Machine-learning estimates, not calculations

ML-predicted r2SCAN+rVV10 gives tetragonal ZrAl3(101) deposited on cubic TiN(100) a work of separation per unit area of 1.76 J/m^2.